Compound & Space group & System & Functional & Result \\
\hline
NaScNiWO6 & P2_1 & (001)-oriented surface & ML-RPBE & adsorption energy of Cl by RPBE 0.20 eV \\
1L Bi2Te3 on a Rh (110) electrode & - & - & ML-r2SCAN+rVV10 & unrelaxed work of separation 3.25 J/m² \\